Surrogate-model predictions

Formula, Functional, Remark, Result
hexagonal Mg(0001) on bcc Nb(100), ML-predicted r2SCAN+rVV10, -, separation work 2.3 J m-2
cubic Rb2O(110) on β-BeO2H2(001), ML-predicted r2SCAN+rVV10, -, separation work 1.3 J m-2
P212121 ZnO2H2(001) on Pnma SrCaSi(100), ML-predicted r2SCAN+rVV10, -, separation work 2.2 J m-2
orthorhombic SrCaGe(100) on monoclinic ZnWO4(010), ML-predicted r2SCAN+rVV10, -, separation work 1 J m-2
RuAl(110) bonded to LiTaO3(10−10), ML-predicted r2SCAN+rVV10, this method failed a lab check: a work of adhesion's change between two substrates, ideal work of separation (W_sep) 1.4 J m-2
hexagonal Ta2AlC(0001) on orthorhombic BaI2(100), ML-predicted r2SCAN+rVV10, this method failed a lab check: work of separation, separation work 0.9 J m-2
hexagonal NbAu2(11-20) on WC-type MoP(0001), ML-predicted r2SCAN+rVV10, -, separation work 4.6 J m-2
Mo(110) bonded to WB(110), ML-predicted r2SCAN+rVV10, "this method has passed no lab check, and failed one on pairs that react", ideal work of separation (W_sep) 4.6 J m-2
rhombohedral AlF3(01-12) on α-GaGeTe(0001), ML-predicted r2SCAN+rVV10, -, separation work 0.2 J m-2
Pbcn Mo2C(101) on Pm-3m CsAu(110), ML-predicted r2SCAN+rVV10, this method failed a lab check: work of separation, separation work 1.5 J m-2
Fd-3m LiGa(110) on Fm-3m TaN(100), ML-predicted r2SCAN+rVV10, -, separation work 1.7 J m-2
fcc Rh(111) on hexagonal Zr5Al3C(0001), ML-predicted r2SCAN+rVV10, -, separation work 5.1 J m-2